AgNbO3/KNb0.25Sb0.75O3 on Sr0.5Ca0.5HfO3(001) was studied in an ML model of a dielectric-dependent hybrid with spin–orbit coupling (remark: this method failed a lab check), where its electron barrier from the first layer into the second equals -0.47 eV.
the CaO(100)/ZnSnP2(110) interface was studied in ML-r2SCAN+rVV10 with HSE06 band edges, where its valence offset (film less substrate) equals -1.62 eV.
a TaC(100)/SrMg2N2(10-11) Schottky contact was studied in ML-r2SCAN+rVV10 with HSE06 band edges (remark: this method failed a lab check), where its electron barrier equals 1.33 eV.
Within ML-r²SCAN, RbPF6 [#148] is found to have an electronic permittivity by r2SCAN of 1.89.
Within ML-r2SCAN+rVV10, In32SnN31 [#215] is found to have a shear modulus of 54 GPa.
crystalline Ti3Ir on amorphous SiO2 was studied in ML-r²SCAN (remark: a learned potential made the glass; this method failed a lab check), where its effective work function equals 3.83 eV.
Within ML-HSE06 with spin–orbit coupling, the junction between AlxGa1−xAs (x = 0.8125) and Al0.875Ga0.125As0.8125P0.1875 (substrate: In0.3125Al0.6875As(001)) (remark: this method failed a lab check) is found to have a hole barrier from the first layer into the second of 0.07 eV.
Within ML-r²SCAN, the (130) surface of MoFe7P16 [#10] is found to have a surface energy of 1.71 J/m2.
The (103) surface of SrMg8Ag4 [#139] was studied in ML-RPBE, where its adsorption energy of COOH by RPBE equals -1.35 eV.
Within ML-r2SCAN+rVV10 with HSE06 band edges, a CuAl2(211)/KNbO3(010) Schottky contact (remark: this method failed a lab check) is found to have an electron barrier of -0.18 eV.
The Fe–V exchange defect in SrNdFeVO6 [#7] (charge: 0) was studied in ML-r2SCAN+U, where its energy to exchange two nearby atoms equals 0.07 eV.
the Pb3O4(100)/orthorhombic Ca2Ta2O7(010) interface was studied in ML-r2SCAN+rVV10 with HSE06 band edges, where its valence offset (film less substrate) equals 0.88 eV.
Within ML-r2SCAN with HSE06's shift, amorphous BHfOxNy (B:Hf = 58:42, O:N = 79:21) (remark: a learned potential made the glass; this method failed a lab check) is found to have a predicted Tauc gap of 4.56 eV.
Ta4MoS10 [#8] was studied in ML-r²SCAN, where its plasma frequency equals 1.59 eV.
Within ML-r2SCAN+rVV10, CsIrOF4 [#12] is found to have a mean electron mass of 16.2 m_e.
Within ML-r²SCAN, Be3Se2S [#9] is found to have a shear modulus of 60 GPa.
Within ML-r2SCAN with HSE06 band edges, ErAu on Si(111), with segregated S (remark: this method failed a lab check; 4f levels left out) is found to have an electron barrier of 0.35 eV.
amorphous Ta–Ge–Se (10 at.% Ta, 40 at.% Ge and 50 at.% Se) was studied in ML-r2SCAN+rVV10 (remark: a learned potential made the glass), where its formation energy equals -0.26 eV/atom.
Within ML-r2SCAN+rVV10, Ag3SbSe2S2 [#5] is found to have an energy of formation of -0.14 eV/atom.
Im-3m Ta(100) on P43212 ZnP2(001), fit 2 was studied in ML-r2SCAN+rVV10 (remark: this method failed a lab check), where its work of separation equals 3.06 J/m².
the junction between SrZrxTi1−xO3 (x = 0.5) and SrHfxTi1−xO3 (x = 0.25) (substrate: PbZrO3(001)) was studied in an ML model of a dielectric-dependent hybrid with spin–orbit coupling (remark: this method failed a lab check), where its electron barrier from the first layer into the second equals -0.66 eV.
the TiAl(101)–Ti-ended PbTiO3(100) (tetragonal perovskite type) interface was studied in ML-r2SCAN+rVV10 (remark: this method failed a lab check), where its work of separation equals 2.01 J/m².
the junction between GaSb and AlP1−xSbx (x = 0.75) (substrate: InP(001)) was studied in ML-HSE06 with spin–orbit coupling (remark: this method failed a lab check), where its electron barrier from the first layer into the second equals -0.12 eV.
C7H6HgI2N2 [P21/c] was studied in ML-r²SCAN, where its static permittivity equals 5.85.
Nb2C [#60] was studied in ML-r²SCAN, where its bulk modulus equals 244 GPa.
the Li(110)–ReB2(11−20) (rhenium diboride type) interface was studied in ML-r2SCAN+rVV10 (remark: this method failed a lab check), where its work of separation equals 2.98 J/m².
Within ML-r2SCAN with hybrid band edges, amorphous Sr0.8Zr0.2O1.2 on 4H-SiC (remark: a learned potential made the glass; this method failed a lab check) is found to have an electron barrier of -0.40 eV.
The (01-11) surface of GaBi2 [#164] was studied in ML-r2SCAN+rVV10, where its surface energy equals 0.41 J/m2.
Within ML-r²SCAN, the (210) surface of ScPd2Al [#225] is found to have a work function of 3.80 eV.
A neutral Rh monovacancy (VRh) in AlRh3 [#194] (Rh-rich) was studied in ML-r²SCAN, where its defect formation energy equals 1.32 eV.
the K(110)–Y2SiO5(−111) (X2 oxyorthosilicate type) interface was studied in ML-r2SCAN+rVV10 (remark: this method failed a lab check), where its work of separation equals 0.55 J/m².
A C-on-H antisite defect (CH) in H17C13N3O [#9] was studied in ML-r2SCAN with HSE06 band edges (remark: further charges may be stable), where its transition level above valence band (+1/0) equals 1.54 eV.